Neural-network predictions for possibly hypothetical materials.

[ML-HSE06 hybrid DFT] Au2GeS3 (space group Cmc21), Ba on Ge's site (remark: further charges may be stable): E(0/1+) - E_VBM = 0.15 eV
[ML-r2SCAN meta-GGA] a-SrSiOxNy (Sr:Si = 64:36, O:N = 72:28) (remark: a learned potential made the glass): per-atom formation energy = -2.52 eV atom⁻¹